Surrogate-model predictions

Pt (110) with a Hf5Si3 (10-10) overlayer
functional: ML-predicted r2SCAN+rVV10
work of separation W_sep: 6.2 J/m2

Ag2GeS3 (110) with a Th2N2Te (101) overlayer
functional: ML-predicted r2SCAN+rVV10
work of separation W_sep: 1.1 J/m2

Os (0001) with a Ti2Se (010) overlayer
functional: ML-predicted r2SCAN+rVV10
work of separation W_sep: 4.1 J/m2

Pmmn RuB2(110) on P4/mbm Nb3Si2(110)
functional: ML-predicted r2SCAN+rVV10
work of separation W_sep: 4.4 J/m2

P-3c1 Mg4Nb2O9(0001) on Pnma SnS(100)
functional: ML-predicted r2SCAN+rVV10
work of separation W_sep: 0.6 J/m2

PtSe2 (0001) with a NbP (103) overlayer
functional: ML-predicted r2SCAN+rVV10
work of separation W_sep: 0.6 J/m2

LiPb (11-20) with a Ni3Sn4 (001) overlayer
functional: ML-predicted r2SCAN+rVV10
work of separation W_sep: 1.3 J/m2

AgLaOS (001) with a LaZn5 (10-10) overlayer
functional: ML-predicted r2SCAN+rVV10
remark: this method failed a lab check: work of separation
work of separation W_sep: 2.2 J/m2

GaPO4 (0001) with a PrPt2 (111) overlayer
functional: ML-predicted r2SCAN+rVV10
remark: this method failed a lab check: work of separation
work of separation W_sep: 3 J/m2

R-3c TeO3(10-11) on R-3c InF3(0001)
functional: ML-predicted r2SCAN+rVV10
work of separation W_sep: 0.9 J/m2

ZrSiS (001) with a fcc Co (100) overlayer
functional: ML-predicted r2SCAN+rVV10
work of separation W_sep: 2.3 J/m2

Ti-terminated 312 MAX-structured Ti3AlC2 (0001)/La (001) interface
functional: ML-predicted r2SCAN+rVV10
remark: this method has passed no lab check, and failed one on pairs that react
work of separation W_sep: 2.4 J/m2

rhombohedral LaAlO3 (01-12) with a TlCl (100) overlayer
functional: ML-predicted r2SCAN+rVV10
work of separation W_sep: 1.1 J/m2

KBr (110) with an Ag2GeS3 (100) overlayer
functional: ML-predicted r2SCAN+rVV10
work of separation W_sep: 0.3 J/m2

TiSi2 (010) [Fddd] with a Bi4Se3 (0001) overlayer
functional: ML-predicted r2SCAN+rVV10
work of separation W_sep: 0.8 J/m2

monoclinic HfZrO4 (001) [ferroelectric hafnia (100)] with a Sr3SiO (010) overlayer
functional: ML-predicted r2SCAN+rVV10
work of separation W_sep: 1.6 J/m2

CaAgP (0001) with a K2PdCl6 (111) overlayer
functional: ML-predicted r2SCAN+rVV10
work of separation W_sep: 1.4 J/m2

MgTa2O6 (100) with a LiZnN (110) overlayer
functional: ML-predicted r2SCAN+rVV10
work of separation W_sep: 0.7 J/m2

BaZrN2 (001) with a Nb (110) overlayer
functional: ML-predicted r2SCAN+rVV10
remark: this method failed a lab check: work of separation
work of separation W_sep: 0.8 J/m2

Te4O9 (0001) with a HfB12 (111) overlayer
functional: ML-predicted r2SCAN+rVV10
remark: this method failed a lab check: work of separation
work of separation W_sep: 2.3 J/m2

Fm-3m InTe(100) on Pnma PtSi(011)
functional: ML-predicted r2SCAN+rVV10
work of separation W_sep: 1.1 J/m2

BaMg2Sb2 (0001) with a NbPd3 (112) overlayer
functional: ML-predicted r2SCAN+rVV10
remark: this method failed a lab check: work of separation
work of separation W_sep: 1.9 J/m2

SrO (100) with a LiPd (10-10) overlayer
functional: ML-predicted r2SCAN+rVV10
remark: this method failed a lab check: work of separation
work of separation W_sep: 1 J/m2

Nb-terminated 211 MAX-structured Nb2AlC (0001)/Pb (001) interface
functional: ML-predicted r2SCAN+rVV10
remark: this method has passed no lab check, and failed one on pairs that react
work of separation W_sep: 2.6 J/m2